Crystal & Space group & System & Method & Remark & Result \\
\hline
a-(In2O3)0.351(SiO2)0.284(WO3)0.203(SnO2)0.162 & - & - & ML-r2SCAN+rVV10 & a learned potential made the glass & density 5.94 g/cm³ \\
orthorhombic Co4Ni4GeAl & No. 65 & (131) surface & ML-r²SCAN & - & work function 4.83 eV \\